Machine-learning estimates, not calculations

Crystal	Space group	Case	Functional	Migration barrier [eV]
3C-SiC	F-43m	interstitial S diffusion, 1+ charge state	ML-estimated r2SCAN	1.87